We used a machine-learned model to estimate what the named method would give for every value below; these are not calculations or measurements. Some random noise has been added.

For a system consisting of C on Sb's site next to interstitial W in zinc-blende GaSb (F-43m), the ML-hybrid DFT (HSE06) pairing energy for neutral pair from neutral constituents (positive = bound) is 1.9 eV.
We report the ML-hybrid DFT (HSE06) E_bind (neutral defects, isolated defects minus complex) for N on C's site next to interstitial S in 3C-SiC (F-43m) as 2.8 eV.
The ML-hybrid DFT (HSE06) result for the pairing energy (positive = bound) for neutral defects of B on Zn's site next to interstitial Zn in wurtzite ZnO (P63mc) is about 0.3 eV.
Within the ML-hybrid DFT (HSE06) approximation, the binding energy (positive if they attract) (between neutral defects) for the Cr_i-Bi_N associate in h-boron nitride (P63/mmc) takes the value about 0.3 eV.
What does ML-hybrid DFT (HSE06) give for the binding energy (positive if they attract) (between neutral defects) of the (Cu_i–S_i) defect complex in tetragonal SrTiO3 (I4/mcm)? about 2.5 eV.
Applied to a Bi–Mn defect pair (Bi_In–Mnᵢ) in zinc blende InP (F4̄3m), ML-hybrid DFT (HSE06) gives the binding energy E_b for neutral defects (energy released on pairing) as about 0.79 eV.
For P on the Hf site neighboring Ag in an interstitial position in monoclinic HfO$_2$ (P2$_1$/c), ML-hybrid DFT (HSE06) gives the pair binding energy (neutral pair from neutral constituents, energy cost of separating the pair) as 2.7 eV.
In the case of sodium at the silicon position next to bromine at the oxygen position in quartz (silica) (P3_221), the complex binding energy for neutral defects (isolated defects minus complex) from ML-hybrid DFT (HSE06) is about 8.06 eV.
